Within ML-r2SCAN, Y<sub>12</sub>ScMg<sub>45</sub> (R3m) is found to have a heat of formation of -0.06 eV per atom.